Values estimated by a neural network:

interface between PtW and SiO<sub>2</sub> | ML-DFT-r2SCAN (remark: a learned potential made the glass) | ideal work of separation with unrelaxed surfaces 0.7 J/m^2
a-In–Si–Se (52 at.% In, 6 at.% Si and 42 at.% Se) | ML-DFT-r2SCAN (remark: a learned potential made the glass) | static k value 24
TaN(10-10) [P-62m]/rhombohedral CaSnF<sub>6</sub>(01-12) | ML-r2SCAN+rVV10 with HSE06 band edges (remark: this method failed a lab check) | Schottky barrier height for electrons 0.9 eV
BeIn<sub>4</sub>MgO<sub>8</sub> (C2/m, No. 12) | ML-DFT-r2SCAN (remark: without LO-TO splitting) | maximum zone-center phonon frequency (no LO-TO splitting) 761 cm⁻¹
F<sub>12</sub>MgV<sub>2</sub> (P-1, No. 2) | ML-r2SCAN+rVV10 and HSE06 | electronic dielectric constant 2.5
AgNbO3/AgTaO3 on La0.5Bi0.5Al0.25Sc0.75O3(001) | an ML model of a dielectric-dependent hybrid + spin-orbit coupling (remark: this method failed a lab check) | valence band lineup (first layer measured from the second layer) 0.2 eV
Zr2Cd4Zn (P4/mmm) | ML-DFT-r2SCAN | K<sub>0</sub> 86 GPa
β-Al0.75In0.5Ga0.75O3/β-Ga2O3 on β-AlGaO3(−201) | an ML model of a dielectric-dependent hybrid + spin-orbit coupling (remark: this method failed a lab check) | conduction band lineup (second layer measured from the first layer) -0.1 eV
a-SiO<sub>2</sub>/a-HfO<sub>2</sub> (oxide layer: 75% Li + 25% Ti) | ML-DFT-r2SCAN (remark: a learned potential made the glass; this method failed a lab check; the HfO2 is largely crystalline) | change in threshold voltage -0.78 V
a-SiNaTiO<sub>x</sub> (Si:Na:Ti = 49:37:14) | ML-DFT-r2SCAN (remark: a learned potential made the glass) | static k value 6.9
BaGaIO<sub>6</sub> (P312, No. 149) | ML-DFT-r2SCAN | electron effective mass m* 0.6 m₀
Mo(110) on top of N-terminated Ti<sub>3</sub>AlN(111) | ML-r2SCAN+rVV10 (remark: this method failed a lab check) | W<sub>sep</sub> 4.7 J/m^2